{"formula": "MgScCu3NiIr2", "sg": "#187", "xc": "ML-r²SCAN", "ρ(300 K) [micro-ohm cm]": 18.8}
{"formula": "CaTi2N3", "sg": "P-3m1", "xc": "ML-r²SCAN", "ρ(300 K) [micro-ohm cm]": 68}
{"formula": "Hf4C3Sb", "sg": "Pm-3m", "xc": "ML-PBEsol with spin–orbit coupling", "ρ(300 K) [micro-ohm cm]": 26.2}
{"formula": "zirconium ruthenium phosphide (ZrRuP2)", "sg": "#60", "xc": "ML-PBEsol with spin–orbit coupling", "ρ(300 K) [micro-ohm cm]": 70}
{"formula": "tungsten rhenium carbide (WRe2C)", "sg": "#187", "xc": "ML-GGA-PBEsol", "ρ(300 K) [micro-ohm cm]": 17.3}
{"formula": "HfTi3OsIr3Bi4", "sg": "#160", "xc": "ML-r²SCAN", "ρ(300 K) [micro-ohm cm]": 89}
{"formula": "Sc2AlNi5", "sg": "P4/mmm", "xc": "ML-GGA-PBEsol", "ρ(300 K) [micro-ohm cm]": 13.5}
{"formula": "SrCo2Mn", "sg": "Pmmn", "xc": "ML-r²SCAN", "ρ(300 K) [micro-ohm cm]": 33.3}
{"formula": "Zr4GeC3", "sg": "P63/mmc", "xc": "ML-r²SCAN", "ρ(300 K) [micro-ohm cm]": 24.5}
{"formula": "lithium aluminum silicide (Li6Al2Si)", "sg": "#164", "xc": "ML-r²SCAN", "ρ(300 K) [micro-ohm cm]": 21.7}
{"formula": "intermetallic TmMg", "sg": "#221", "xc": "ML-r²SCAN", "ρ(300 K) [micro-ohm cm]": 29.2}
{"formula": "ZnAl", "sg": "Pm-3m", "xc": "ML-r²SCAN", "ρ(300 K) [micro-ohm cm]": 4.48}
{"formula": "W5B12", "sg": "R-3m", "xc": "ML-r²SCAN", "ρ(300 K) [micro-ohm cm]": 14.1}
{"formula": "intermetallic Sc2ZnAgAu", "sg": "#21", "xc": "ML-r²SCAN", "ρ(300 K) [micro-ohm cm]": 33.3}
{"formula": "nickel zirconium selenide (NiZrSe2)", "sg": "#10", "xc": "ML-GGA-PBEsol", "ρ(300 K) [micro-ohm cm]": 73}
{"formula": "intermetallic Ta2Mn", "sg": "#140", "xc": "ML-r²SCAN", "ρ(300 K) [micro-ohm cm]": 58}
{"formula": "Tb4Se5", "sg": "I4/m", "xc": "ML-r²SCAN", "ρ(300 K) [micro-ohm cm]": 34.4}
{"formula": "lithium titanium bismuth carbide (Li6Ti4BiC9)", "sg": "#51", "xc": "ML-GGA-PBEsol", "ρ(300 K) [micro-ohm cm]": 20.5}
{"formula": "vanadium zinc carbide (V5Zn2C3)", "sg": "#166", "xc": "ML-r²SCAN", "ρ(300 K) [micro-ohm cm]": 60}
{"formula": "scandium copper carbide (ScCu3C4)", "sg": "#221", "xc": "ML-r²SCAN", "ρ(300 K) [micro-ohm cm]": 22.5}
{"formula": "scandium vanadium boride (ScVB4)", "sg": "#147", "xc": "ML-r²SCAN", "ρ(300 K) [micro-ohm cm]": 14.5}
{"formula": "intermetallic La7Zn3", "sg": "#147", "xc": "ML-PBEsol with spin–orbit coupling", "ρ(300 K) [micro-ohm cm]": 261}
{"formula": "intermetallic CoW", "sg": "#38", "xc": "ML-r²SCAN", "ρ(300 K) [micro-ohm cm]": 39.3}
{"formula": "intermetallic CaRuIn", "sg": "#65", "xc": "ML-r²SCAN", "ρ(300 K) [micro-ohm cm]": 34.4}
{"formula": "manganese nitride (Mn2N)", "sg": "#60", "xc": "ML-r²SCAN", "ρ(300 K) [micro-ohm cm]": 69}
{"formula": "LaRhAl2", "sg": "Cmcm", "xc": "ML-r²SCAN", "ρ(300 K) [micro-ohm cm]": 39.7}
{"formula": "lutetium aluminum iron germanide (LuAl3Fe14Ge5)", "sg": "#6", "xc": "ML-r²SCAN", "ρ(300 K) [micro-ohm cm]": 71}
{"formula": "intermetallic Mg4Rh3", "sg": "#71", "xc": "ML-GGA-PBEsol", "ρ(300 K) [micro-ohm cm]": 6.7}
{"formula": "intermetallic Pd2AgAl", "sg": "#188", "xc": "ML-r²SCAN", "ρ(300 K) [micro-ohm cm]": 5.0}
{"formula": "MgPd5P", "sg": "P4/mmm", "xc": "ML-r²SCAN", "ρ(300 K) [micro-ohm cm]": 10.0}
{"formula": "scandium platinum germanide (Sc2PtGe3)", "sg": "#191", "xc": "ML-PBEsol with spin–orbit coupling", "ρ(300 K) [micro-ohm cm]": 53}
{"formula": "LaGa2", "sg": "Cmmm", "xc": "ML-r²SCAN", "ρ(300 K) [micro-ohm cm]": 66}